ML-r²SCAN with hybrid band edges predicts that amorphous Zr0.8Al0.2O1.9 on Si (remark: a learned potential made the glass; this method failed a lab check) has a CBO (Zr₀.₈Al₀.₂O₁.₉ relative to Si) of 1.2 eV.
ML-r²SCAN with hybrid band edges gives amorphous Hf₀.₇Al₀.₃O₁.₁₃N₀.₄₈ deposited on AlGaAs₂ (remark: a learned potential made the glass; this method failed a lab check) a CBO (Hf₀.₇Al₀.₃O₁.₁₃N₀.₄₈ relative to AlGaAs₂) of 0.9 eV.
ML-r²SCAN with hybrid band edges predicts that amorphous Ti2Y2O7 on Si3Ge (remark: a learned potential made the glass; this method failed a lab check) has a CBO (Ti₂Y₂O₇ relative to Si₃Ge) of 1.1 eV.
ML-r²SCAN with hybrid band edges gives amorphous Al0.5B0.5O0.6N0.6 on SiGe (remark: a learned potential made the glass; this method failed a lab check) a CBO (Al₀.₅B₀.₅O₀.₆N₀.₆ relative to SiGe) of 2.5 eV.
ML-r²SCAN with hybrid band edges predicts that amorphous Ta₂Zr₂O₉ deposited on GaN (remark: a learned potential made the glass; this method failed a lab check) has a CBO (Ta₂Zr₂O₉ relative to GaN) of 1.3 eV.
ML-r²SCAN with hybrid band edges predicts that amorphous Ta₀.₈Be₀.₂O₂.₂ deposited on Si (remark: a learned potential made the glass; this method failed a lab check) has a CBO (Ta₀.₈Be₀.₂O₂.₂ relative to Si) of 0.7 eV.
ML-r²SCAN with hybrid band edges gives amorphous Lu₂O₃ deposited on Ge₇Sn (remark: a learned potential made the glass; this method failed a lab check) a CBO (Lu₂O₃ relative to Ge₇Sn) of 3.0 eV.
ML-r²SCAN with hybrid band edges gives amorphous Si₀.₈Al₀.₂O₁.₉ deposited on Si₃Ge (remark: a learned potential made the glass; this method failed a lab check) a CBO (Si₀.₈Al₀.₂O₁.₉ relative to Si₃Ge) of 3.2 eV.